Machine-learning estimates, not calculations

ML-estimated hybrid DFT (HSE06) predicts that Hf-site Ca adjacent to Hf-site B in monoclinic HfO2 (remark: shallow levels aren't counted) has a (0/-) acceptor level above the valence band of 0.93 eV.